A fitted model's guesses for possibly hypothetical materials (not first-principles results):

GaC4N2H4Cl3 in C2/c, No. 15 was studied in ML-r2SCAN+rVV10, where its mdh* equals 7.5 m₀.
Al(SeH)Se in Pca2_1, No. 29 (T = 300 K) was studied in ML-r2SCAN, where its frequency below which phonons contribute 50% of κL equals 37.6 1/cm.
Within ML-r2SCAN shifted to the HSE06 gap + SOC, AgGaI3At in P1, No. 1 is found to have an ideal PCE at 0.5 μm absorber thickness (direct transitions only) of 9.5 %.
the CdSe(110) (F-43m)/InGaP2(100) (P-4m2) [zincblende (110)] interface was studied in ML-r2SCAN+rVV10, where its interfacial dipole equals -0.03 eV.
P2Te2O in R-3m, No. 166 was studied in ML-HSE06 + SOC, where its electron density-of-states effective mass equals 0.60 m₀.
Within ML-r2SCAN, Nb3Zn2Ga2As2Ir3 in R3 is found to have an ε″ (interband, 2 eV) of 25.1.
Within ML-r2SCAN, Co2Bi3 in P6_3/mmc, No. 194 is found to have a daylight transmission at 10 nm thickness of 19.6 %.
Within ML-r2SCAN, CdPtUO6 in P312 (at 300 K) is found to have a median lifetime of heat-carrying phonons of 13.6 ps.